Surrogate-model predictions for possibly hypothetical materials.

| compound | space group | case | method | ionization energy [eV] |
|---|---|---|---|---|
| AlLi3O3(11-1) slab | #12 | - | ML-r²SCAN | 5.0 |
| K2CaGeSe4(001) slab | #23 | - | ML-r2SCAN+rVV10 | 4.6 |
| UTh3N6(110) slab | #36 | - | ML-r²SCAN | 3.8 |
| Lu2Mg2Ba3As2O5(102) slab | #139 | - | ML-r²SCAN | 2.7 |
| Co2CdF6(10-10) slab | #162 | - | ML-r2SCAN+U | 6.5 |
| ordered Ge0.125Si0.875(112) slab | #121 | - | ML-r2SCAN+rVV10 | 5.2 |
| KClO4(110) slab | #216 | - | ML-r2SCAN+rVV10 | 7.7 |
| TlRbSe3(100) slab | #14 | - | ML-r²SCAN | 4.7 |
| CuSiSbS(11-20) slab | #160 | - | ML-r²SCAN | 4.8 |
| Be4LiNaSb2O2(100) slab | #123 | - | ML-r2SCAN+rVV10 | 3.6 |
| CrIn7O12(11-1) slab | #15 | - | ML-r²SCAN | 5.6 |
| TlCuHfTe3 | P21/m | (100) surface | ML-r²SCAN | 3.8 |
| Sr5As2S2(102) slab | #26 | - | ML-r2SCAN+rVV10 | 3.1 |
| Fe2GaInO6(100) slab | #15 | - | ML-r²SCAN | 6.6 |
| GaPO4 | P21/c | (011) surface | ML-r²SCAN | 8.4 |
| ordered Ge0.25Si0.75C(101) slab | #121 | - | ML-r²SCAN | 5.3 |